tetragonal magnesium iron protactinium oxide (MgFePa2O8) in I-4, tetragonal was studied in ML-DFT-r2SCAN, where its effective mass of holes equals 4 mₑ.